BaAgSi2 (barium silver silicide) in Cmcm was studied in ML-r2SCAN, where its smallest eigenvalue of the unscreened plasma frequency tensor equals 2.45 eV.
Within ML-r2SCAN, intermetallic NaIrGa6 in I422 is found to have a smallest eigenvalue of the unscreened plasma frequency tensor of 3.08 eV.
Al2ZnRu4 in C2/m was studied in ML-r2SCAN, where its smallest eigenvalue of the unscreened plasma frequency tensor equals 2.59 eV.
Within ML-r2SCAN, Al12Cr3InGa5Rh16 in P3m1 is found to have a smallest eigenvalue of the unscreened plasma frequency tensor of 1.99 eV.
Within ML-r2SCAN, intermetallic NbFe4Ag in F-43m is found to have a smallest eigenvalue of the unscreened plasma frequency tensor of 3.07 eV.
intermetallic MgZrAu6 in Cmc21 was studied in ML-r2SCAN, where its smallest eigenvalue of the unscreened plasma frequency tensor equals 3.45 eV.
intermetallic TaRhNi in P63/mmc was studied in ML-r2SCAN, where its smallest eigenvalue of the unscreened plasma frequency tensor equals 2.54 eV.
Within ML-r2SCAN, FeNi2Rh in I4/mmm is found to have a smallest eigenvalue of the unscreened plasma frequency tensor of 5.45 eV.
Within ML-r2SCAN+rVV10, NaTl2PtBr8 (sodium thallium platinum bromide) in P2/m is found to have a smallest eigenvalue of the unscreened plasma frequency tensor of 0.41 eV.
intermetallic Ca4V3Ag in Pmm2 was studied in ML-r2SCAN, where its smallest eigenvalue of the unscreened plasma frequency tensor equals 1.29 eV.
Within ML-r2SCAN, Sr4Y3Mg in P4/mmm is found to have a smallest eigenvalue of the unscreened plasma frequency tensor of 1.17 eV.
ScMgCuGe2 (scandium magnesium copper germanide) in I-4m2 was studied in ML-r2SCAN, where its smallest eigenvalue of the unscreened plasma frequency tensor equals 3.54 eV.
intermetallic BaMgCu in P-31m was studied in ML-r2SCAN, where its smallest eigenvalue of the unscreened plasma frequency tensor equals 2.54 eV.
intermetallic Sr4Au5Al2 in P2/m was studied in ML-r2SCAN, where its smallest eigenvalue of the unscreened plasma frequency tensor equals 3.06 eV.
Within ML-r2SCAN+rVV10, Sr7Y7Ta5Te14S8 in R-3m is found to have a smallest eigenvalue of the unscreened plasma frequency tensor of 0.27 eV.
Within ML-r2SCAN, intermetallic LaBa3Ga in P-1 is found to have a smallest eigenvalue of the unscreened plasma frequency tensor of 1.17 eV.
Within ML-r2SCAN, SiPd4Pt5 in P4/mmm is found to have a smallest eigenvalue of the unscreened plasma frequency tensor of 4.21 eV.
Within ML-r2SCAN, NiRh4Ge2 (nickel rhodium germanide) in R-3m is found to have a smallest eigenvalue of the unscreened plasma frequency tensor of 3.89 eV.
Within ML-r2SCAN, CaLaSb6 (calcium lanthanum antimonide) in P4/mmm is found to have a smallest eigenvalue of the unscreened plasma frequency tensor of 5.71 eV.
Within ML-r2SCAN, SrCa4Mg3Sn4Pt8 in I4mm is found to have a smallest eigenvalue of the unscreened plasma frequency tensor of 2.17 eV.
Ba5Ag5Si (barium silver silicide) in Pnnm was studied in ML-r2SCAN, where its smallest eigenvalue of the unscreened plasma frequency tensor equals 1.48 eV.
intermetallic BaNiEr in Imma was studied in ML-r2SCAN, where its smallest eigenvalue of the unscreened plasma frequency tensor equals 2.34 eV.
Within ML-r2SCAN, intermetallic TaPd2Cu2 in I4mm is found to have a smallest eigenvalue of the unscreened plasma frequency tensor of 3.12 eV.
Within ML-r2SCAN, LaY2Si in P4/mmm is found to have a smallest eigenvalue of the unscreened plasma frequency tensor of 2.12 eV.
Within ML-r2SCAN, intermetallic Zr6Ni5Zn in P2/m is found to have a smallest eigenvalue of the unscreened plasma frequency tensor of 2.63 eV.
SrBiTe in I4/mmm was studied in ML-r2SCAN+rVV10, where its smallest eigenvalue of the unscreened plasma frequency tensor equals 0.72 eV.
Within ML-r2SCAN+rVV10, intermetallic Tb2AgIr4 in P-4m2 is found to have a smallest eigenvalue of the unscreened plasma frequency tensor of 2.10 eV.
Within ML-r2SCAN, Ti2CrPtC (titanium chromium platinum carbide) in P4/mmm is found to have a smallest eigenvalue of the unscreened plasma frequency tensor of 2.92 eV.
Within ML-r2SCAN, intermetallic CoNbAl4 in P6/m is found to have a smallest eigenvalue of the unscreened plasma frequency tensor of 1.78 eV.
Within ML-r2SCAN, La2Cu2Ag3 in C2/m is found to have a smallest eigenvalue of the unscreened plasma frequency tensor of 2.90 eV.
HfRu2PB in P4/mmm was studied in ML-r2SCAN, where its smallest eigenvalue of the unscreened plasma frequency tensor equals 2.80 eV.
intermetallic In2Au6Ga in P63/m was studied in ML-r2SCAN, where its smallest eigenvalue of the unscreened plasma frequency tensor equals 5.29 eV.